Surrogate-model predictions

Crystal	Functional	Remark	Interfacial work of separation [J/m2]
I4/mmm TiGa3(112) on P42/nmc ZrO2(100)	ML-r2SCAN+rVV10	this method failed a lab check: work of separation	1.3
Sb(0001) on Ti-ended Ti3AlC2(0001) (312 MAX structure)	ML-r2SCAN+rVV10	this method has passed no lab check, and failed one on pairs that react	2.22
cubic NiMnSb(100) deposited on monoclinic NbSb2(20-1)	ML-r2SCAN+rVV10	-	2.19
hexagonal AlB2(10-11) deposited on cubic HfB12(110)	ML-r2SCAN+rVV10	-	3.01
C15 MgCu2(100) deposited on 4H-CdBr2(0001)	ML-r2SCAN+rVV10	this method failed a lab check: work of separation	0.34
monoclinic CaGa4O7(100) deposited on orthorhombic K2PtS2(011)	ML-r2SCAN+rVV10	-	0.71
hexagonal Be(0001) deposited on trigonal Li2CeP2(10-11)	ML-r2SCAN+rVV10	this method failed a lab check: work of separation	1.33
hexagonal Zr(10-10) deposited on fcc Al(111)	ML-r2SCAN+rVV10	-	3.07
P-6m2 WN(10-10) on P63/mmc ScTe(10-11)	ML-r2SCAN+rVV10	-	2.01
tetragonal MoSi2(001) deposited on cubic ThN(100)	ML-r2SCAN+rVV10	-	2.5
tetragonal Co2B(110) deposited on tetragonal TaP(103)	ML-r2SCAN+rVV10	-	3.82
orthorhombic NiSi(011) deposited on cubic HoTl(100)	ML-r2SCAN+rVV10	-	3.46
trigonal Pr2O2Se(0001) deposited on trigonal CaMg2N2(10-11)	ML-r2SCAN+rVV10	-	1.05
Im-3m Nb(100) on Pnma Ir2Si(001)	ML-r2SCAN+rVV10	-	5.16
Pt(001)/Al2SiO5(001)	ML-r2SCAN+rVV10	this method failed a lab check: a work of adhesion's change between two substrates	0.96
trigonal SiO2(01-11) deposited on trigonal TiS2(0001)	ML-r2SCAN+rVV10	-	0.65
P42/mnm MoO2(001) on P63/m Nb3Se4(11-20)	ML-r2SCAN+rVV10	-	1.08
cubic Co2MnSi(110) deposited on tetragonal Ba2OTe(001)	ML-r2SCAN+rVV10	this method failed a lab check: work of separation	0.77
bcc W(100) deposited on tetragonal BiOBr(001)	ML-r2SCAN+rVV10	this method failed a lab check: work of separation	0.78
cubic Co2MnSi(111) deposited on cubic Ir(111)	ML-r2SCAN+rVV10	-	4.83
TiAl(101) on Y2Si2O7(111) (thortveitite structure)	ML-r2SCAN+rVV10	this method failed a lab check: a work of adhesion's change between two substrates	1.29
P4/nmm LaCuOS(102) on F-43m ZnSe(100)	ML-r2SCAN+rVV10	-	0.87
β-Mn-type Mo3Al2C(100) deposited on tetragonal Ti5Si4(001)	ML-r2SCAN+rVV10	-	4.94
hexagonal C(0001) deposited on tetragonal Hf2Si(101)	ML-r2SCAN+rVV10	-	0.96
cubic TbHg(111) deposited on orthorhombic Pd2B(010)	ML-r2SCAN+rVV10	-	3.07
Cu3Au(111)/LiCl(110)	ML-r2SCAN+rVV10	this method failed a lab check: a work of adhesion's change between two substrates	0.44
Immm V3B4(001) on Fd-3m C(111)	ML-r2SCAN+rVV10	this method failed a lab check: work of separation	6.08
rhombohedral PtTe(0001) deposited on trigonal Pr2O2S(0001)	ML-r2SCAN+rVV10	this method failed a lab check: work of separation	0.7
rhombohedral YOF(0001) deposited on tetragonal BiOCl(001)	ML-r2SCAN+rVV10	-	0.24
cubic CoSi2(111) deposited on rock-salt LaBi(100)	ML-r2SCAN+rVV10	-	1.54
tetragonal CuGaTe2(110) deposited on rhombohedral KYS2(10-14)	ML-r2SCAN+rVV10	-	0.46
I4/mcm Pt3Ge(112) on Pnma GeSe(001)	ML-r2SCAN+rVV10	this method failed a lab check: work of separation	1.2